Estimates for ideal, clean interfaces

Al(111)/CaTiO3(100) interface | surrogate r²SCAN+rVV10 (remark: this method failed a lab check: work of separation) | interface separation energy 1.13 J m-2
NbB(111)/Y3Ge5(011) interface | surrogate r²SCAN+rVV10 | interface separation energy 3.05 J m-2
P63/mmc Mo2GaC(0001) on P42/mnm CoGa3(111) | surrogate r²SCAN+rVV10 | interface separation energy 4.07 J m-2
Pm-3m ZrRh3(110) on P4mm BaTiO3(110) | surrogate r²SCAN+rVV10 (remark: this method failed a lab check: work of separation) | interface separation energy 2.11 J m-2
Ni3N(0001)/Pt3Te4(0001) interface | surrogate r²SCAN+rVV10 | interface separation energy 2.12 J m-2
B6As(10-11)/Zn2SnO4(010) [spinel (110)] interface | surrogate r²SCAN+rVV10 | interface separation energy 3.41 J m-2
Ta2Se(001)/Ti5Si4(101) interface | surrogate r²SCAN+rVV10 | interface separation energy 1.09 J m-2
Rh(001)/CeO2(111) | surrogate r²SCAN+rVV10 (remark: this method failed a lab check: a work of adhesion's change between two substrates) | work of interfacial separation per unit area 1.91 J m-2
MgSe(100)/cubic PbTiO3(110) interface | surrogate r²SCAN+rVV10 | interface separation energy 1.05 J m-2
P-31m InSiTe3(0001) on P-3m1 Hf2N2S(0001) | surrogate r²SCAN+rVV10 | interface separation energy 0.36 J m-2
Pm-3m RbCaF3(100) on Pmc21 AlInN2(100) [wurtzite (11-20)] | surrogate r²SCAN+rVV10 | interface separation energy 1.33 J m-2
LiF(100)/SrS(100) interface | surrogate r²SCAN+rVV10 | interface separation energy 0.39 J m-2